# Learned estimates of DFT results for real and hypothetical materials

ML-HSE06 with spin–orbit coupling run on InAsSb (Sb fraction 0.0625)/AlAs heterostructure (substrate: GaSb(001)) (remark: this method failed a lab check) finished: conduction band offset ΔEc (positive if lower in InAs0.9375Sb0.0625) = 0.8 eV
ML-HSE06 with spin–orbit coupling run on ZnCdSe (Zn fraction 0.375)/InAlAs (In fraction 0.9375) heterostructure (substrate: InAs(001)) (remark: this method failed a lab check) finished: conduction band offset ΔEc (positive if lower in Zn0.375Cd0.625Se) = -0.4 eV
ML-HSE06 with spin–orbit coupling run on In0.5625Al0.0625Ga0.375As/InAlAs (In fraction 0.25) heterostructure (substrate: GaAs(001)) (remark: this method failed a lab check) finished: conduction band offset ΔEc (positive if lower in In0.5625Al0.0625Ga0.375As) = 0.6 eV
ML-HSE06 with spin–orbit coupling run on InGaSb (In fraction 0.5)/InAs heterostructure (substrate: InAs(110)) (remark: this method failed a lab check) finished: conduction band offset ΔEc (positive if lower in In0.5Ga0.5Sb) = -0.9 eV
ML-HSE06 with spin–orbit coupling run on InAlN (In fraction 0.25)/MgZnO (Mg fraction 0.125) heterostructure (substrate: AlN(0001)) (remark: this method failed a lab check) finished: conduction band offset ΔEc (positive if lower in In0.25Al0.75N) = -0.2 eV
ML-HSE06 with spin–orbit coupling run on In0.625Ga0.375As0.875Sb0.125/ZnMgSe (Zn fraction 0.875) heterostructure (substrate: GaAs(001)) (remark: this method failed a lab check) finished: conduction band offset ΔEc (positive if lower in In0.625Ga0.375As0.875Sb0.125) = 0.6 eV
ML-HSE06 with spin–orbit coupling run on In0.3125Ga0.6875As0.75Sb0.25/Al0.75Ga0.25As0.625Sb0.375 heterostructure (substrate: InP(001)) (remark: this method failed a lab check) finished: conduction band offset ΔEc (positive if lower in In0.3125Ga0.6875As0.75Sb0.25) = 0.8 eV
ML-HSE06 with spin–orbit coupling run on CdTe/Hg0.4375Cd0.5Mg0.0625Te heterostructure (substrate: CdTe(001)) (remark: this method failed a lab check) finished: conduction band offset ΔEc (positive if lower in CdTe) = -0.5 eV
ML-HSE06 with spin–orbit coupling run on ZnCdSe (Zn fraction 0.5625)/GaAsP (P fraction 0.75) heterostructure (substrate: InP(001)) (remark: this method failed a lab check) finished: conduction band offset ΔEc (positive if lower in Zn0.5625Cd0.4375Se) = 0.2 eV
ML-HSE06 with spin–orbit coupling run on AlSb/HgCdSe (Hg fraction 0.0625) heterostructure (substrate: GaSb(001)) (remark: this method failed a lab check) finished: conduction band offset ΔEc (positive if lower in AlSb) = -1.3 eV
ML-HSE06 with spin–orbit coupling run on ZnCdSe (Zn fraction 0.3125)/InAs heterostructure (substrate: InP(001)) (remark: this method failed a lab check) finished: conduction band offset ΔEc (positive if lower in Zn0.3125Cd0.6875Se) = -0.3 eV
ML-HSE06 with spin–orbit coupling run on In0.4375Ga0.5625As0.25P0.75/GaAsP (P fraction 0.375) heterostructure (substrate: In0.25Al0.75As(001)) (remark: this method failed a lab check) finished: conduction band offset ΔEc (positive if lower in In0.4375Ga0.5625As0.25P0.75) = 0.1 eV